Machine-learning estimates, not calculations

With ML-estimated r2SCAN+rVV10, we obtain for P4/mcc NbTe4(110) on I4/mmm In(001) a work of separation of 0.66 J/m².

Calculations on P21/m HfSe3(001) on P63mc ZnO(11-20) with ML-estimated r2SCAN+rVV10 yield a work of separation of 0.44 J/m².

Calculations on barium orthostannate (001) with a Co2FeAl(100) overlayer with ML-estimated r2SCAN+rVV10 (remark: this method failed a lab check: work of separation) yield a work of separation of 0.81 J/m².

Calculations on Pm-3m Ca3SnO(110) on F-43m ZnSe(110) with ML-estimated r2SCAN+rVV10 yield a work of separation of 0.88 J/m².

With ML-estimated r2SCAN+rVV10, we obtain for potassium niobate (010) with a Nb2AlC(0001) overlayer (remark: this method failed a lab check: work of separation) a work of separation of 2.18 J/m².

With ML-estimated r2SCAN+rVV10, we obtain for scandium arsenide (100) with a titanium hydride (101) overlayer a work of separation of 1.49 J/m².

Calculations on Fe(110) on TiSi2(001) (C54 structure) with ML-estimated r2SCAN+rVV10 (remark: this method has passed no lab check, and failed one on pairs that react) yield a work of separation of 4.63 J/m².

Calculations on vanadium carbide (001) (rock salt structure) with an Al3Sc(111) overlayer with ML-estimated r2SCAN+rVV10 (remark: this method has passed no lab check, and failed one on pairs that react) yield a work of separation of 2.25 J/m².

Calculations on Pnma NiSi(001) on P6/mmm ThNi2(0001) with ML-estimated r2SCAN+rVV10 yield a work of separation of 4.3 J/m².

With ML-estimated r2SCAN+rVV10, we obtain for P4/nmm SrTiN2(001) on Pnma Sb2S3(100) a work of separation of 0.61 J/m².

With ML-estimated r2SCAN+rVV10, we obtain for Ni5Ge3(100) with a Ti3AlC(100) overlayer a work of separation of 3.8 J/m².

Calculations on zirconium monogermanide (010) with a palladium(100) overlayer with ML-estimated r2SCAN+rVV10 yield a work of separation of 4.01 J/m².

Calculations on dinickel boride (211) with a dicobalt silicide (100) overlayer with ML-estimated r2SCAN+rVV10 yield a work of separation of 5.18 J/m².

With ML-estimated r2SCAN+rVV10, we obtain for lead(111) with a tungsten carbide (10-10) overlayer a work of separation of 1.97 J/m².

Calculations on ScRh3(111) with a NbIr3(100) overlayer with ML-estimated r2SCAN+rVV10 yield a work of separation of 5.19 J/m².

With ML-estimated r2SCAN+rVV10, we obtain for P6/mmm ThNi2(10-11) on Fd-3m LuIr2(100) a work of separation of 3.62 J/m².

With ML-estimated r2SCAN+rVV10, we obtain for zirconium triselenide (001) with a copper gallium diselenide (110) overlayer a work of separation of 0.32 J/m².

Calculations on nickel(110) with a LaPb3(111) overlayer with ML-estimated r2SCAN+rVV10 yield a work of separation of 2.86 J/m².

Calculations on SrGa4O7(001) with a NbAu2(10-10) overlayer with ML-estimated r2SCAN+rVV10 (remark: this method failed a lab check: work of separation) yield a work of separation of 2.84 J/m².

Calculations on titanium dioxide (100) (P4_2/mnm) with a V8N(100) overlayer with ML-estimated r2SCAN+rVV10 (remark: this method failed a lab check: work of separation) yield a work of separation of 2.77 J/m².

With ML-estimated r2SCAN+rVV10, we obtain for VIr3(100) with a Nb3Si2(111) overlayer a work of separation of 5.09 J/m².

Calculations on tungsten diselenide (0001) with a tantalum hemicarbide (0001) overlayer with ML-estimated r2SCAN+rVV10 (remark: this method failed a lab check: work of separation) yield a work of separation of 1.26 J/m².

With ML-estimated r2SCAN+rVV10, we obtain for gallium(111) with a NdHg(110) overlayer a work of separation of 1.88 J/m².

With ML-estimated r2SCAN+rVV10, we obtain for Pnma PdSi(111) on P63/mmc Dy(0001) a work of separation of 3.35 J/m².